Estimates for ideal, clean interfaces

We ran ML-predicted r2SCAN+rVV10 on W5Si3(100)/InBi(001) and found that its work of interfacial separation is 1.61 J m⁻².

When Ba4Ta2O9(0001)/6H SiC(0001)B is calculated with ML-predicted r2SCAN+rVV10, the work of interfacial separation is 1.95 J m⁻².

We ran ML-predicted r2SCAN+rVV10 on SnSb2Te4(0001)/LaRhO3(110) and found that its work of interfacial separation is 0.78 J m⁻².

When P63/mcm Ti5Si3(10-10) on Fm-3m VH2(110) is calculated with ML-predicted r2SCAN+rVV10, the work of interfacial separation is 4.41 J m⁻².

When I4/mmm Y2BiO2(101) on P-3m1 Co2AlSi2(0001) is calculated with ML-predicted r2SCAN+rVV10, the work of interfacial separation is 1.61 J m⁻².

We ran ML-predicted r2SCAN+rVV10 on V6Si5(010)/ZrCl2(0001) (remark: this method failed a lab check: work of separation) and found that its work of interfacial separation is 0.3 J m⁻².

When R-3m PtTe(0001) on Im-3m W(111) is calculated with ML-predicted r2SCAN+rVV10, the work of interfacial separation is 2.18 J m⁻².

When Pt2Ge(10-10)/Cu2HgSiSe4(110) is calculated with ML-predicted r2SCAN+rVV10 (remark: this method failed a lab check: work of separation), the work of interfacial separation is 1.25 J m⁻².

When Fd-3m YNi2(111) on Fm-3m ScB12(111) is calculated with ML-predicted r2SCAN+rVV10, the work of interfacial separation is 5.51 J m⁻².

When FePt(101)/Sc2O2S(0001) is calculated with ML-predicted r2SCAN+rVV10 (remark: this method failed a lab check: work of separation), the work of interfacial separation is 0.96 J m⁻².

We ran ML-predicted r2SCAN+rVV10 on SrO(110) covered by Ni(111) (remark: this method failed a lab check: a work of adhesion's change between two substrates) and found that its work of separation (WoS) is 1.68 J m⁻².

When Ru(0001)/PdSb2(111) is calculated with ML-predicted r2SCAN+rVV10, the work of interfacial separation is 2.88 J m⁻².

We ran ML-predicted r2SCAN+rVV10 on I4/mmm In(101) on P6222 NbSi2(0001) and found that its work of interfacial separation is 1.82 J m⁻².

We ran ML-predicted r2SCAN+rVV10 on HfC(100)/Ti2InN(10-10) and found that its work of interfacial separation is 1.38 J m⁻².

We ran ML-predicted r2SCAN+rVV10 on P4/mmm Sr2Nb5O9(001) on Fd-3m LiGa(100) and found that its work of interfacial separation is 1.72 J m⁻².

We ran ML-predicted r2SCAN+rVV10 on CoSi2(110)/Nb5Ge3(101) and found that its work of interfacial separation is 3.84 J m⁻².

We ran ML-predicted r2SCAN+rVV10 on GeSe(001)/KNdS2(0001) and found that its work of interfacial separation is 0.34 J m⁻².

We ran ML-predicted r2SCAN+rVV10 on Cmcm YGe3(010) on Fm-3m Pt(111) and found that its work of interfacial separation is 4 J m⁻².

When In(110)/Pd2Si(0001) is calculated with ML-predicted r2SCAN+rVV10, the work of interfacial separation is 2.2 J m⁻².

We ran ML-predicted r2SCAN+rVV10 on Ti2AlN(0001)/V3B2(100) and found that its work of interfacial separation is 5.39 J m⁻².

When CuAu(101)/PbBrF(001) is calculated with ML-predicted r2SCAN+rVV10 (remark: this method failed a lab check: work of separation), the work of interfacial separation is 0.44 J m⁻².

When Al(110)/YVO4(100) is calculated with ML-predicted r2SCAN+rVV10 (remark: this method failed a lab check: work of separation), the work of interfacial separation is 0.87 J m⁻².

We ran ML-predicted r2SCAN+rVV10 on MgAg(111)/PtTe(0001) and found that its work of interfacial separation is 1.16 J m⁻².

We ran ML-predicted r2SCAN+rVV10 on TiRu(100)/TmNiSb(100) (remark: this method failed a lab check: work of separation) and found that its work of interfacial separation is 3.27 J m⁻².